| formula | space group | system | theory | energy to exchange two nearby atoms [eV] |
|---|---|---|---|---|
| Ga2Zn | I4/mmm | Zn and Ga on each other's sites, charge: 0 | ML-DFT-r2SCAN | 0.16 |